These calculated values have been blurred a little, so none is exact

crystal  symmetry  system  method  remark  result
ZB GaAs  -  pair made of a N dopant on an As site and an interstitial Li atom  approximate hybrid DFT (HSE06)  -  binding energy (energy released on pairing) for p-type limit, EF = Ev -0.23 eV
wurtzite GaN  P63mc  O on N's site next to interstitial N  approximate hybrid DFT (HSE06)  O_N–N_i(-2) has rearranged away from the named sites  binding energy (energy released on pairing) for (O_N–N_i) (q = -2) formed from O_N (q = +1) + N_i (q = -1) + 2 e⁻ 2.19 eV